These calculated values have been blurred a little, so none is exact

When mobile interstitial Sb, q = +5 in hexagonal La2O3 is calculated with approximate HSE06, the long-range migration barrier (within the (0 0 1) plane) is 2.19 eV.